Machine-learning estimates, not calculations

Crystal, Theory, Remark, Work of separation [J/m²]
ScNi₂(111) [Fd3̄m]/TiSi₂(001) [Cmcm] junction, estimated r²SCAN+rVV10, -, 3.93
YB₄(001) [P4/mbm]/NdTe(100) [Fm3̄m] junction, estimated r²SCAN+rVV10, -, 2.09
Pd₂₀Te₇(112̄0) [R3̄]/Ti(0001) [P6₃/mmc] junction, estimated r²SCAN+rVV10, -, 4.14
Pd₅B₂(100) [C2/c]/GaN(112̄0) [P6₃mc] junction, estimated r²SCAN+rVV10, this method failed a lab check: work of separation, 2.18
TaAs(001) [I4₁md]/CaCN₂(112̄0) [R3̄m] junction, estimated r²SCAN+rVV10, this method failed a lab check: work of separation, 0.16
Pm-3m SrTl(110) on Pmc21 ScAlN2(010) [wurtzite (10-10)], estimated r²SCAN+rVV10, this method failed a lab check: work of separation, 1.39
Ti₆Ge₅(010) [Ibam]/NbAs(103) [I4₁md] junction, estimated r²SCAN+rVV10, -, 2.57
Bi₂MgO₆(101) [P4₂/mnm]/SrZnO₂(001) [Pnma] junction, estimated r²SCAN+rVV10, -, 1.81
Ta₂C(011̄1) [P3̄m1]/InBi(001) [P4/nmm] junction, estimated r²SCAN+rVV10, -, 1.7
Pr₂O₂S(0001) [P3̄m1]/CaO(100) [Fm3̄m] junction, estimated r²SCAN+rVV10, -, 0.8
MgB₂(0001) [P6/mmm]/Ta₂N(0001) [P3̄1m] junction, estimated r²SCAN+rVV10, -, 8.92
Li(110) [Im3̄m]/ScAlCO(011̄2) [R3̄m] junction, estimated r²SCAN+rVV10, this method failed a lab check: work of separation, 1.08
TaSe₃(001) [P2₁/m]/ZrCoBi(110) [F4̄3m] junction, estimated r²SCAN+rVV10, this method failed a lab check: work of separation, 1.27
Nb₃Sn(100) [Pm3̄n]/Th₂N₂Te(101) [I4/mmm] junction, estimated r²SCAN+rVV10, this method failed a lab check: work of separation, 1.59
LaPb₃(100) [Pm3̄m]/NdSb(100) [Fm3̄m] junction, estimated r²SCAN+rVV10, -, 0.97
Fm-3m PbS(110) on Fm-3m SrF2(110), estimated r²SCAN+rVV10, -, 0.64
LaOF(100) [P4/nmm]/PtGeSe(010) [Pca2₁] junction, estimated r²SCAN+rVV10, -, 0.48
Gd₂BiO₂(103) [I4/mmm]/Ni₃P(110) [I4̄] junction, estimated r²SCAN+rVV10, -, 1.46
MoP(101̄1) [P6̄m2]/ScGe(111) [Cmcm] junction, estimated r²SCAN+rVV10, -, 3.04
NbAs(101) [I4₁md]/Y₂C(0001) [R3̄m] junction, estimated r²SCAN+rVV10, -, 3.42
Ba(110)/Na₂O(110) interface, estimated r²SCAN+rVV10, this method failed a lab check: a work of adhesion's change between two substrates, 0.83
YSe(100) [Fm3̄m]/CuBr(110) [F4̄3m] junction, estimated r²SCAN+rVV10, this method failed a lab check: work of separation, 0.46
TaNi₃(100) [Pmmn]/NbB(010) [Cmcm] junction, estimated r²SCAN+rVV10, -, 4.67
ScAlN₂(010) [Pmc2₁] [wurtzite (10-10)]/SiO₂(100) [P4₁2₁2] junction, estimated r²SCAN+rVV10, -, 3.47